Surrogate-model predictions

{"formula": "Tl(0001)/MnTiO3(0001)", "xc": "ML-r2SCAN+rVV10", "remark": "this method failed a lab check: work of separation", "work of separation [J/m²]": 0.8}
{"formula": "MoP(0001)/MnPt(001)", "xc": "ML-r2SCAN+rVV10", "work of separation [J/m²]": 4.5}
{"formula": "Sn(110)/Co2Si(001)", "xc": "ML-r2SCAN+rVV10", "work of separation [J/m²]": 2.6}
{"formula": "R-3 CaPtF6(11-20) on I-42d SiO2(101)", "xc": "ML-r2SCAN+rVV10", "work of separation [J/m²]": 1.29}
{"formula": "Ti(0001) on Sn-ended CaSnO3(010) (orthorhombic perovskite structure)", "xc": "ML-r2SCAN+rVV10", "remark": "this method failed a lab check: a work of adhesion's change between two substrates", "work of separation [J/m²]": 5.39}
{"formula": "WC(10-10)/NbBO4(110)", "xc": "ML-r2SCAN+rVV10", "remark": "this method failed a lab check: work of separation", "work of separation [J/m²]": 1.31}
{"formula": "Zr2InN(10-10)/Ba4As2O(001)", "xc": "ML-r2SCAN+rVV10", "remark": "this method failed a lab check: work of separation", "work of separation [J/m²]": 1.15}
{"formula": "Sn(110)/hexagonal NbN(10-10)", "xc": "ML-r2SCAN+rVV10", "work of separation [J/m²]": 1.09}